Learned estimates of DFT results for known or invented materials (not simulated directly)

We ran ML-r²SCAN+rVV10 on LiNaPaSe₃ (P2₁/m) and found that its estimated energy band gap is 0.72 eV.

When Sn6Pd (R-3m) is calculated with ML-r2SCAN, the estimated energy band gap is 0.00 eV.